* amorphous Te₀.₇₃Hf₀.₂₇O₂: ML-r2SCAN with HSE06's shift (remark: a learned potential made the glass; this method failed a lab check) estimated Tauc band gap 3.71 eV
* yttrium tantalate (space group P2/c), (11-1) surface plane, from the bulk band edges: ML-r²SCAN ionization energy 7.54 eV
* interface of PbZrO₃ with LaₓY₁₋ₓLuO₃ (x = 0.5), pseudomorphic on LaInO₃(001): an ML model of a dielectric-dependent hybrid+SOC (remark: this method failed a lab check) band offset VBM(PbZrO₃) − VBM(La₀.₅Y₀.₅LuO₃) 0.28 eV
* Ce₃Zn₄Si₄ (space group Immm), (100) surface plane: ML-r²SCAN Ead of H using r²SCAN -0.72 eV
* Li₂MgAl (space group F-43m): ML-r²SCAN ρ(300 K) 7.8 uOhm cm
* La₈Ti₃N₁₂ (space group Cm): ML-r²SCAN estimated band gap Eg 1.31 eV
* Nd₃Si₂O₈Cl (space group Pnma): ML-r²SCAN effective mass (holes) 3.7 m₀
* CaSbF₅ (space group Cc): ML-HSE high-frequency relative permittivity 2.27
* Cd2SnO4 (space group Pbam): ML-r²SCAN static relative permittivity 13.4
* Al(111)/MoSi-terminated Mo₃Si(001): ML-r2SCAN+rVV10 (remark: this method failed a lab check) interfacial work of separation 3.25 J/m2
* GdB₂ on an InAlAs₂(001) substrate: ML-r²SCAN interface energy 0.00 J/m2
* CuZn₂AlS₄ (space group I-42m), fluorine-on-sulfur substitution (F_S): an ML model of the study of a defect (r2SCAN, against HSE06's band edges) (remark: further charges may be stable) ΔHf of the defect at EF = E_VBM + Eg/2 in its most favorable growth limit 2.08 eV
* VNi2 (space group Fd-3m): ML-r²SCAN (remark: without LO-TO splitting) highest-frequency Γ mode without LO–TO splitting 350 cm-1
* amorphous Ge₄₅Se₂₁Si₁₂Te₂₂: ML-r2SCAN with HSE06's shift (remark: a learned potential made the glass; this method failed a lab check) estimated Tauc band gap 0.65 eV
* ordered Mg₀.₄Cd₀.₆SiP₂ (space group I-4): ML-HSE estimated band gap Eg 2.18 eV
* R-3 CaPtF₆(01-12)/P2₁/m V₂O₅(001) heterojunction: ML-r2SCAN+rVV10 with HSE06 band edges band offset VBM(CaPtF₆) − VBM(V₂O₅) 0.79 eV
* Nb4AlZnC2 (space group P-6m2), (0001) surface: ML-r²SCAN Ead of F using r²SCAN -2.51 eV
* Ba₃Te₂O₉ (space group R-3c): ML-r2SCANh high-frequency relative permittivity 3.42
* SnW₂ (space group Fmmm): ML-r2SCAN, from the Fermi surface direction-averaged plasma frequency 4.51 eV
* Ag₂BiAsTe₄ (space group P2/m): ML-r2SCAN+rVV10 estimated band gap Eg 0.00 eV
* Cu(001)/YOF(0001): ML-r2SCAN+rVV10 with HSE06 band edges φBn 3.02 eV
* interface of Hg₀.₃₁₂₅Zn₀.₅Mg₀.₁₈₇₅Se with ZnS₁₋ₓTeₓ (x = 0.8125), pseudomorphic on InP(001): ML-HSE06+SOC (remark: this method failed a lab check) band offset VBM(Hg₀.₃₁₂₅Zn₀.₅Mg₀.₁₈₇₅Se) − VBM(ZnS₀.₁₈₇₅Te₀.₈₁₂₅) -0.70 eV
* Ni₅GeO₈ (space group C2/m): ML-r2SCAN+U estimated band gap Eg 0.28 eV
* bismuth (space group R-3m), Ge in dilute solid solution: ML-r2SCAN+rVV10 solution energy relative to the elemental solute 0.67 eV